However they are worded, all statements below give machine-learned estimates of the named method's results, not calculations or measurements. Some random noise has been added.

With ML-predicted r2SCAN+rVV10, the separation energy per unit area (after relaxation, impurity kept on the side that minimizes the energy) for W(110)/V-ended V3Si(001) (A15 structure) with an amount of N equivalent to 1/2 ML between film and substrate (remark: this method has passed no lab check, and failed one on pairs that react) is 4.1 J/m².
Note on Ni occupying one Al site and the Ti_i defect on neighbouring sites in zinc-blende AlAs (remark: all defects neutral): binding energy with ML-predicted HSE06 is about 2.2 eV.
The ML-predicted r2SCAN functional places the solute segregation energy (energy with the dopant at its preferred interface site less that with it in the semiconductor) for a substitutional Sb atom where LaRh2 meets SiGe(001) (remark: an idealized interface) at -1.19 eV.
ML-predicted r2SCAN | Zn(0001) in contact with β-gallia-type Ga2O3(100) across an interface containing 1.2e15 atoms/cm² of S (remark: not checked against measurements) | relaxed work of separation | about 0.0 J/m²
